trigonal ZnAlIO₆ (space group P3̄1c) was studied in ML-r²SCAN, where its estimated minimum vertical band gap in the presence of SOC equals 2.85 eV. Within ML-GW (G₀W₀@r²SCAN), orthorhombic SrSbF₅ (space group Pbcm) is found to have an estimated minimum vertical band gap in the presence of SOC of 8.01 eV. Within ML-r²SCAN, La4Hf3O12 (space group P-1) is found to have an estimated minimum vertical band gap in the presence of SOC of 4.62 eV. ScGaCu2O4 (space group P21/m) was studied in ML-HSE, where its estimated minimum vertical band gap in the presence of SOC equals 2.90 eV.